Surrogate-model predictions

1. monoclinic HfO<sub>2</sub> (P2<sub>1</sub>/c), defect pair of a hafnium antisite on the oxygen site and silicon at the hafnium position (HfO–SiHf): ML-HSE E<sub>b</sub> (positive = bound) for Hf<sub>O</sub><sup>2-</sup> + Si<sub>Hf</sub><sup>2-</sup> -> (Hf<sub>O</sub>-Si<sub>Hf</sub>)<sup>4-</sup> 1.94 eV
2. 4H-SiC, defect pair of scandium at the silicon position and iron in an interstitial position (Sc<sub>Si</sub>–Fe<sub>i</sub>): ML-estimated HSE E<sub>b</sub> (positive = bound) for neutral pair from neutral constituents 2.65 eV
3. c-BN, defect pair of molybdenum at the boron position and sulfur at the nitrogen position (MoB–SN): ML-predicted HSE E<sub>b</sub> (positive = bound) for E<sub>F</sub> = E<sub>v</sub> + E<sub>g</sub>/2 -0.52 eV
4. zinc-blende ZnS (F-43m), defect pair of iodine at the sulfur position and tin at the zinc position (IS–SnZn): estimated HSE E<sub>b</sub> (positive = bound) for I<sub>S</sub><sup>+</sup> + Sn<sub>Zn</sub><sup>0</sup> -> (I<sub>S</sub>-Sn<sub>Zn</sub>)<sup>+</sup> 0.36 eV
5. zinc-blende SiGe (F-43m), As on Si's site next to In on Ge's site, an ordered alloy: surrogate HSE E<sub>b</sub> (positive = bound) for As<sub>Si</sub><sup>+</sup> + In<sub>Ge</sub><sup>-</sup> -> (As<sub>Si</sub>-In<sub>Ge</sub>)<sup>0</sup> 0.65 eV
6. α-quartz SiO2 (P3221), Ga on Si's site next to Sc on Si's site: ML-predicted HSE E<sub>b</sub> (positive = bound) for Ga<sub>Si</sub><sup>0</sup> + Sc<sub>Si</sub><sup>0</sup> -> (Ga<sub>Si</sub>-Sc<sub>Si</sub>)<sup>0</sup> 0.8 eV
7. bixbyite In<sub>2</sub>O<sub>3</sub> (Ia-3), defect pair of aluminum at the indium position and potassium in an interstitial position (Al<sub>In</sub>–K<sub>i</sub>): surrogate HSE E<sub>b</sub> (positive = bound) for E<sub>F</sub> = E<sub>v</sub> + E<sub>g</sub>/2 0.27 eV
8. zircon-type ZrSiO<sub>4</sub>, defect pair of indium at the silicon position and cobalt in an interstitial position (In<sub>Si</sub>–Co<sub>i</sub>): surrogate HSE E<sub>b</sub> (positive = bound) for In<sub>Si</sub><sup>-</sup> + Co<sub>i</sub><sup>2+</sup> -> (In<sub>Si</sub>-Co<sub>i</sub>)<sup>+</sup> 1.08 eV